Estimated by a model fitted to DFT

Cmcm TiSi₂(010) on P-4m2 Si₃Ge(112) [diamond structure (110)] / ML-r²SCAN+rVV10 (remark: this method failed a lab check: work of separation) / work of separation per unit area 2.6 J m⁻²
P6₃/mmc Hf₂S(10-10) on Fm-3m LaH₂(111) / ML-r²SCAN+rVV10 / work of separation per unit area 1.45 J m⁻²
Pna2₁ MgGeN₂(100) on Fm-3m CaS(100) / ML-r²SCAN+rVV10 / work of separation per unit area 0.89 J m⁻²
Pm-3m Ti₃InN(100) on Pm-3n Mo₃Ga(110) / ML-r²SCAN+rVV10 / work of separation per unit area 4 J m⁻²
Fd-3m PrMg₂(111) on P4/mmm MnPt(110) / ML-r²SCAN+rVV10 / work of separation per unit area 2.93 J m⁻²
P63/mmc Ti2GaC(0001) on Fm-3m InTe(100) / ML-r²SCAN+rVV10 / work of separation per unit area 2.97 J m⁻²
P4₁32 Ta₃Al₂C(100) on Fm-3m Rb₂PbCl₆(100) / ML-r²SCAN+rVV10 (remark: this method failed a lab check: work of separation) / work of separation per unit area 1.62 J m⁻²
Fm-3m TaC(100) on P4₂/mnm MgH₂(100) / ML-r²SCAN+rVV10 (remark: this method failed a lab check: work of separation) / work of separation per unit area 1.58 J m⁻²
Pm-3m TbMg(111) on I-42m V₃S(110) / ML-r²SCAN+rVV10 / work of separation per unit area 2.58 J m⁻²
Cmcm ZrSi₂(001) on P6₃/mmc Mg(10-11) / ML-r²SCAN+rVV10 / work of separation per unit area 1.99 J m⁻²
C2/m NbSb₂(001) on R-3m Ba₂NF(0001) / ML-r²SCAN+rVV10 (remark: this method failed a lab check: work of separation) / work of separation per unit area 1.06 J m⁻²
P-6m2 ZrTe(10-11) on P6₃/mmc Pt₂B(0001) / ML-r²SCAN+rVV10 / work of separation per unit area 3.27 J m⁻²
AgMg(110) deposited on PbWO₄(101) / ML-r²SCAN+rVV10 (remark: this method failed a lab check: a work of adhesion's change between two substrates) / interface separation energy 0.81 J m⁻²
Cmcm TiSi₂(010) on Cmc2₁ Ge₂ON₂(110) / ML-r²SCAN+rVV10 (remark: this method failed a lab check: work of separation) / work of separation per unit area 2.34 J m⁻²
P21/m In6S7(001) on Fm-3m PbSe(111) / ML-r²SCAN+rVV10 / work of separation per unit area 0.29 J m⁻²
P6₃/mmc Zn(0001) on Cmcm Fe₃Al₂Si₄(001) / ML-r²SCAN+rVV10 / work of separation per unit area 2.33 J m⁻²
P-3m1 SnS₂(0001) on R-3m RbHoSe₂(0001) / ML-r²SCAN+rVV10 / work of separation per unit area 0.3 J m⁻²
Pm-3m HfRu(100) on P6₃mc CdSe(10-10) / ML-r²SCAN+rVV10 (remark: this method failed a lab check: work of separation) / work of separation per unit area 1.91 J m⁻²
Fm-3m TbTe(100) on Pnnm CaBr2(010) / ML-r²SCAN+rVV10 (remark: this method failed a lab check: work of separation) / work of separation per unit area 0.43 J m⁻²
P63/mmc Mg(10-11) on P42/mnm GeO2(110) / ML-r²SCAN+rVV10 (remark: this method failed a lab check: work of separation) / work of separation per unit area 1.9 J m⁻²
P4/mbm Hf₃Si₂(100) on Fm-3m Rh(111) / ML-r²SCAN+rVV10 / work of separation per unit area 5.01 J m⁻²
AgMg(110) on TaC(110) (rock salt structure) / ML-r²SCAN+rVV10 (remark: this method has passed no lab check, and failed one on pairs that react) / interface separation energy 2.82 J m⁻²
P63/mmc Lu(10-11) on Fm-3m PaN(111) / ML-r²SCAN+rVV10 / work of separation per unit area 3.54 J m⁻²
Fm-3m NbC(100) on R-3m RbSmS₂(11-20) / ML-r²SCAN+rVV10 (remark: this method failed a lab check: work of separation) / work of separation per unit area 0.78 J m⁻²
Na(110) deposited on S-ended Ti₂SC(0001) / ML-r²SCAN+rVV10 (remark: this method has passed no lab check, and failed one on pairs that react) / interface separation energy 1.7 J m⁻²
Rh(001) on TiSi2(010) (C49 structure) / ML-r²SCAN+rVV10 (remark: this method has passed no lab check, and failed one on pairs that react) / interface separation energy 5.4 J m⁻²
Cmcm SrSn(111) on Pnma CaSnO3(100) / ML-r²SCAN+rVV10 (remark: this method failed a lab check: work of separation) / work of separation per unit area 1.61 J m⁻²
Pnnm InS(100) on I4₁/a BaWO₄(001) / ML-r²SCAN+rVV10 / work of separation per unit area 0.28 J m⁻²
Sc(0001) deposited on MoB₂(10−14) / ML-r²SCAN+rVV10 (remark: this method has passed no lab check, and failed one on pairs that react) / interface separation energy 4.25 J m⁻²
P63/mmc NiSb(10-10) on Im-3m W(100) / ML-r²SCAN+rVV10 / work of separation per unit area 3.21 J m⁻²
Sr(001) deposited on Ta₂O₅(110) / ML-r²SCAN+rVV10 (remark: this method failed a lab check: a work of adhesion's change between two substrates) / interface separation energy 1.84 J m⁻²
Pm-3m SrTiO₃(110) on P6₃/mmc AgAlO₂(10-10) / ML-r²SCAN+rVV10 / work of separation per unit area 0.86 J m⁻²